Compound  Space group  Method  Elastic modulus c12 [GPa]
Ti2La5O12  C2/m  ML-DFT (r2SCAN)  104